formula	symmetry	system	theory	remark	result
ZrN (100)/monoclinic Al2O3 (100) stack	-	-	ML-r2SCAN+rVV10	this method failed a lab check	ideal work of separation (W_sep) 0.92 J/m²
CoTl2F4(103) slab	I4/mmm, no. 139	from the bulk band edges	ML-HSE06 hybrid DFT	-	E_vac − E_VBM 6.05 eV